Estimates, from a fitted model

# ML-estimated C11 [GPa]; ML-estimated Young's modulus [GPa]; ML-estimated thermal conductivity κ [W/m·K]; ML-estimated formation energy [eV atom⁻¹]
Rb3BiF6 | 52 29.8 0.70 -2.7
Cr0.696Ni0.304 | 310 261 5.9 0.03
YPtAl (No. 189) | 163 100 15 -1.1
YbGa3 | 123 102 30 -0.47
Dy2VIr | 128 80 3.4 -0.44
SrClBr | 62 38.9 1.1 -2.7
Ba6SrAl2BrF19 | 98 67 1.4 -4.1
Rb2NaBiCl6 (No. 225) | 36.1 25.5 0.52 -1.7
Mn3Al2Ge3O12 | 286 208 3.9 -2.4
Nb1.45In1.55O4 | 188 105 3.3 -2.2
SrCdSn | 89 65 1.7 -0.52
Mn0.81Fe0.19 | 159 189 10 -0.04
Rb2CdF4 | 78 43.5 1.7 -2.8
Mn0.9Fe0.1F2 (No. 136) | 109 81 4.0 -2.9
rubidium silver bismuth chloride (No. 225) | 43.6 23.2 0.43 -1.5
La0.21Gd0.79 | 59 49.7 6.7 -0.08
Rb0.2Li0.8Br | 36.7 26.7 1.0 -1.9
Rb3SrTiBr9 | 22.5 18.2 0.38 -1.9
TiCu0.0985B1.8715 | 567 486 60 -1.0
IrC (No. 225) | 605 322 49 0.35
Hf5Si12Y10 | 178 168 9 -0.9
Mn3Fe2Si5Se2S14 | 89 56 1.6 -0.8
GdAgTe2 (No. 113) | 71 55 0.9 -1.0
Eu2CrCu | 48.0 36.3 3.8 -0.04